Machine-learning estimates, not calculations

[ML-predicted r2SCAN+rVV10] magnesium(10-11) on a zirconium oxysulfide (110) substrate (remark: this method failed a lab check: work of separation): work of separation W_sep = 1.1 J m⁻²
[ML-predicted r2SCAN+rVV10] F-43m ZnTe(100) on I-42d MgSiAs2(101): work of separation W_sep = 1.1 J m⁻²